# Learned estimates of DFT results for real and hypothetical materials

ML-DFT (r2SCAN) predicts that SnO(SO4) (space group Pnma) has a hole effective mass of 3.21 m_0.

ML-DFT (r2SCAN) predicts that a PdIn/CdSe(0001) Schottky junction has an areal energy density of the interface of 0.63 J/m^2.

ML-hybrid DFT (HSE06) gives Ba2ZrSb2 (space group Ibam) a predicted E_g of 0.00 eV.

ML-r²SCAN+rVV10 predicts that Hf2WO7 (space group P-1) has a hole effective mass of 3.7 m_0.